Properties predicted by machine learning for possibly hypothetical materials.

Crystal & Symmetry & System & Theory & Remark & (0/-) charge transition level above the VBM [eV] \\
\hline
ordered BaSe$_{0.5}$S$_{0.5}$ & #166 & N-on-Se substitution ($\mathrm{N_{Se}}$) & ML-r2SCAN+rVV10 with HSE06 band edges & further charges may be stable & 1.9 \\
BaSr(CO$_{3}$)$_{2}$ & #11 & O vacancy ($\mathrm{V_{O}}$) & ML-HSE06 & further charges may be stable & 5.6 \\